Crystal & Symmetry & Theory & Lattice vibrational free energy at 1000 K [meV/atom] \\
\hline
Pt2Al3 & P-3m1 & ML-r2SCAN & -342 \\
Ag2CdSnTe4 & I-4 & ML-r2SCAN+rVV10 & -553 \\
MgTi2ZnF12 & P-1 & ML-r2SCAN & -260 \\
Sr2TlZrO6 & R3 & ML-r2SCAN & -306 \\
CoSbAsO6 & P-31c, trigonal & ML-r2SCAN+U & -170 \\
InAg6Hg3As4S16 & I-42m & ML-r2SCAN & -438 \\
ScTa7Co16 & Fddd & ML-r2SCAN & -360 \\
Os23C6 & Fm-3m & ML-r2SCAN & -332 \\
NiVF6 & R-3, rhombohedral & ML-r2SCAN+U & -251 \\
ordered In1.75Ga0.25Se3 & C2/c, monoclinic & ML-r2SCAN & -476 \\
Ag2SnCr2S6 & C2/m, monoclinic & ML-r2SCAN & -358 \\
BaTa4O10 & P-1 & ML-r2SCAN+U & -233 \\
Ho2Cu(SO4)2(TeO3)2 & P-1, triclinic & ML-r2SCAN+U & -203 \\
Ga2Cr3O8 & C2/m, monoclinic & ML-r2SCAN & -164 \\
Ag2TeOS2 & Cc & ML-r2SCAN+rVV10 & -437 \\
InB2 & R3 & ML-r2SCAN & -188 \\
Ba2NbRhO6 & R-3, rhombohedral & ML-r2SCAN+U & -255 \\
TlCoNpS3 & Cmcm, orthorhombic & ML-r2SCAN+rVV10 & -441 \\
SnGe2IBr2F3 & P6_322, hexagonal & ML-r2SCAN+rVV10 & -467 \\
Tm3Au3Cu4 & I-43d & ML-r2SCAN & -500 \\
Fe2Te3 & C2/m, monoclinic & ML-r2SCAN & -494 \\
Li2ReH9 & P-62m, hexagonal & ML-r2SCAN & 9 \\
BaTaAsO6 & P312, trigonal & ML-r2SCAN & -226 \\
K2LiPO4 & Cmc2_1, orthorhombic & ML-r2SCAN & -224 \\